A fitted model's guesses for real and hypothetical materials

According to ML-r2SCAN+rVV10 with HSE06 band edges, monolayer SnS2 on Ni(111) (remark: this method failed a lab check) has an n-type Schottky barrier of 0.33 eV.
At the ML-r2SCAN+rVV10 with HSE06 band edges level, WSi2(110)/single-layer BiOI (remark: this method failed a lab check) shows an n-type Schottky barrier of -0.58 eV.
According to ML-r2SCAN+rVV10 with HSE06 band edges, monolayer MoSe2 on Zr(0001) (remark: this method failed a lab check) has an n-type Schottky barrier of 0.72 eV.
At the ML-r2SCAN+rVV10 with HSE06 band edges level, NiAl(110)/single-layer MoTe2 (remark: this method failed a lab check) shows an n-type Schottky barrier of 0.54 eV.
According to ML-r2SCAN+rVV10 with HSE06 band edges, RhTe2/single-layer GaSe (remark: this method failed a lab check) has an n-type Schottky barrier of 1.46 eV.
According to ML-r2SCAN+rVV10 with HSE06 band edges, ZrTe2/single-layer PbI2 (remark: this method failed a lab check) has an n-type Schottky barrier of 0.80 eV.
At the ML-r2SCAN+rVV10 with HSE06 band edges level, monolayer BiOBr on CoSi2(111) (remark: this method failed a lab check) shows an n-type Schottky barrier of 0.07 eV.
At the ML-r2SCAN+rVV10 with HSE06 band edges level, NiAl(110)/single-layer GaSe (remark: this method failed a lab check) shows an n-type Schottky barrier of 1.03 eV.
At the ML-r2SCAN+rVV10 with HSE06 band edges level, CoSi2(110)/single-layer WS2 (remark: this method failed a lab check) shows an n-type Schottky barrier of 0.79 eV.
At the ML-r2SCAN+rVV10 with HSE06 band edges level, Au(110)/single-layer MoSSe (Se side down) (remark: this method failed a lab check) shows an n-type Schottky barrier of 0.74 eV.
At the ML-r2SCAN+rVV10 with HSE06 band edges level, Ir(111)/single-layer Bi2Te3 (remark: this method failed a lab check) shows an n-type Schottky barrier of -0.59 eV.
At the ML-r2SCAN+rVV10 with HSE06 band edges level, monolayer MoS2 on Pt(110) (remark: this method failed a lab check) shows an n-type Schottky barrier of 0.89 eV.
At the ML-r2SCAN+rVV10 with HSE06 band edges level, Cd(10-10)/single-layer PtS2 (remark: this method failed a lab check) shows an n-type Schottky barrier of 0.72 eV.
According to ML-r2SCAN+rVV10 with HSE06 band edges, Td-MoTe2/single-layer SnSe (remark: this method failed a lab check) has an n-type Schottky barrier of 1.36 eV.
According to ML-r2SCAN+rVV10 with HSE06 band edges, TaN(100)/single-layer MoS2 (remark: this method failed a lab check) has an n-type Schottky barrier of 0.38 eV.
At the ML-r2SCAN+rVV10 with HSE06 band edges level, Rh(111)/single-layer Bi2Te3 (remark: this method failed a lab check) shows an n-type Schottky barrier of -0.59 eV.
At the ML-r2SCAN+rVV10 with HSE06 band edges level, RhTe2/single-layer MoSe2 (remark: this method failed a lab check) shows an n-type Schottky barrier of 0.99 eV.
According to ML-r2SCAN+rVV10 with HSE06 band edges, Mg(0001)/single-layer h-BN (remark: this method failed a lab check) has an n-type Schottky barrier of 2.53 eV.
At the ML-r2SCAN+rVV10 with HSE06 band edges level, monolayer PdSe2 on Td-WTe2 (remark: this method failed a lab check) shows an n-type Schottky barrier of 1.09 eV.
At the ML-r2SCAN+rVV10 with HSE06 band edges level, monolayer HfSe2 on Ti2CCl2 (remark: this method failed a lab check) shows an n-type Schottky barrier of 0.25 eV.
According to ML-r2SCAN+rVV10 with HSE06 band edges, Fe(110)/single-layer TiS3 (remark: this method failed a lab check) has an n-type Schottky barrier of 0.06 eV.
At the ML-r2SCAN+rVV10 with HSE06 band edges level, NbSe2/single-layer MoSSe (S side down) (remark: this method failed a lab check) shows an n-type Schottky barrier of 1.18 eV.
At the ML-r2SCAN+rVV10 with HSE06 band edges level, Cu3Au(111)/single-layer ZrSe2 (remark: this method failed a lab check) shows an n-type Schottky barrier of 0.23 eV.
According to ML-r2SCAN+rVV10 with HSE06 band edges, Co(0001)/single-layer HfS2 (remark: this method failed a lab check) has an n-type Schottky barrier of 0.30 eV.
According to ML-r2SCAN+rVV10 with HSE06 band edges, Os(10-10)/single-layer SnO (remark: this method failed a lab check) has an n-type Schottky barrier of 1.95 eV.
According to ML-r2SCAN+rVV10 with HSE06 band edges, Ti3C2Cl2/single-layer InSe (remark: this method failed a lab check) has an n-type Schottky barrier of 0.56 eV.
At the ML-r2SCAN+rVV10 with HSE06 band edges level, monolayer MoSe2 on Sc(10-10) (remark: this method failed a lab check) shows an n-type Schottky barrier of 0.95 eV.
According to ML-r2SCAN+rVV10 with HSE06 band edges, Ni(111)/single-layer WSSe (S side down) (remark: this method failed a lab check) has an n-type Schottky barrier of 0.69 eV.
According to ML-r2SCAN+rVV10 with HSE06 band edges, monolayer MoSSe (S side down) on V(100) (remark: this method failed a lab check) has an n-type Schottky barrier of 1.11 eV.
At the ML-r2SCAN+rVV10 with HSE06 band edges level, Ru(11-20)/single-layer α-In2Se3 (tetrahedral In down) (remark: this method failed a lab check) shows an n-type Schottky barrier of 0.27 eV.
At the ML-r2SCAN+rVV10 with HSE06 band edges level, monolayer SnS on Nb2CS2 (remark: this method failed a lab check) shows an n-type Schottky barrier of 1.90 eV.